compound	symmetry	case	theory	remark	result
Ra3Cd3P12N16O12	P21/c	at 300 K	ML-r²SCAN	-	monoisotopic lattice thermal conductivity 1.62 W/(m K)
bilayer ZrSe2Br2 (group 12)	-	-	ML-r2SCAN+rVV10	this method failed a lab check	W$_{sep}$ 0.226 J/m²